formula; symmetry; system; method; depth of the deepest CTL from the closest band edge [eV]
B1 AlN; -; substitutional nickel impurity at the aluminum site; ML-r2SCAN, against HSE06's band edges; 1.53
Li3Ba3CuZnGe2SiS12; P1; substitutional phosphorus impurity at the sulfur site; ML-r2SCAN, against HSE06's band edges; 1.27